# Estimates from a network trained on simulations for known or invented materials (not calculations)

Rb2ThI4F2 (C2/m)
functional: ML-r2SCAN+U
formation energy: -2.38 eV/atom

Ru(0001) contact to monolayer Bi2Se3
functional: ML-r2SCAN+rVV10 with HSE06 band edges
remark: this method failed a lab check
electron barrier: -0.78 eV